Estimated by a model fitted to DFT

formula & space group & system & theory & result \\
\hline
monoclinic ZrO2 & P21/c & Sc on Zr's site next to W on Zr's site & surrogate HSE & binding energy Eb (Sc_Zr (q = -1) + W_Zr (q = -1) -> (Sc_Zr–W_Zr) (q = -2), positive if bound) -0.13 eV \\
2H-molybdenum(IV) sulfide & - & Ca_Mo-V_Mo complex & estimated HSE & binding energy Eb (Ca_Mo (q = 0) + V_Mo (q = 0) -> (Ca_Mo–V_Mo) (q = 0), positive if bound) 2.41 eV \\